Surrogate-model predictions for real and hypothetical materials (not calculations):

HfZr2Ni2 [Pc] by ML-DFT-r2SCAN → free-carrier plasma frequency 2.36 eV